{"compound": "bilayer CdSeO3(H2O)", "method": "ML-r2SCAN+rVV10", "remark": "this method failed a lab check", "energy per unit area required to separate the layers [J m-2]": 0.256}
{"compound": "bilayer Os3SiTe6", "method": "ML-r2SCAN+rVV10", "remark": "this method failed a lab check", "energy per unit area required to separate the layers [J m-2]": 0.468}
{"compound": "bilayer RhNiTe4", "method": "ML-r2SCAN+rVV10", "remark": "this method failed a lab check", "energy per unit area required to separate the layers [J m-2]": 0.743}
{"compound": "bilayer LiPH2O2", "method": "ML-r2SCAN+rVV10", "remark": "this method failed a lab check", "energy per unit area required to separate the layers [J m-2]": 0.153}
{"compound": "bilayer MgPTe3", "method": "ML-r2SCAN+rVV10", "remark": "this method failed a lab check", "energy per unit area required to separate the layers [J m-2]": 0.247}
{"compound": "bilayer LuOI", "method": "ML-r2SCAN+rVV10", "remark": "this method failed a lab check", "energy per unit area required to separate the layers [J m-2]": 0.265}
{"compound": "bilayer VRuSe4", "method": "ML-r2SCAN+rVV10", "remark": "this method failed a lab check", "energy per unit area required to separate the layers [J m-2]": 0.376}
{"compound": "bilayer VNiTe5", "method": "ML-r2SCAN+rVV10", "remark": "this method failed a lab check", "energy per unit area required to separate the layers [J m-2]": 0.374}